Estimated by a model fitted to DFT

crystal & theory & remark & interfacial work of separation [J/m2] \\
\hline
CuTe(001) (Pmmn) with a NbP(101) (I4$_1$md) overlayer & surrogate r2SCAN+rVV10 & - & 0.8 \\
Ta$_3$B$_2$(110) (P4/mbm) with a CuAl(11$\bar{2}$) (C2/m) overlayer & surrogate r2SCAN+rVV10 & - & 4.1 \\
TiSi$_2$(111) (Fddd) with a Pt$_3$Ge$_2$(001) (Pnma) overlayer & surrogate r2SCAN+rVV10 & - & 2.1 \\
Mn$_5$Ge$_3$(10$\bar{1}$0) (P6$_3$/mcm) with a NbTe$_2$(10$\bar{1}$) (C2/m) overlayer & surrogate r2SCAN+rVV10 & - & 0.9 \\
Si(110) (Fd$\bar{3}$m) with a RhSi(110) (P2$_1$3) overlayer & surrogate r2SCAN+rVV10 & this method failed a lab check: work of separation & 2.3 \\
Ti$_2$GaN(0001) (P6$_3$/mmc) with a LaNi$_2$(110) (Fd$\bar{3}$m) overlayer & surrogate r2SCAN+rVV10 & - & 3.8 \\
P42/nmc ZrO2(001) on Fm-3m NaF(100) & surrogate r2SCAN+rVV10 & - & 0.6 \\
HoRh(110) (Pm$\bar{3}$m) with a WTe$_2$(001) (Pmn2$_1$) overlayer & surrogate r2SCAN+rVV10 & - & 1.3 \\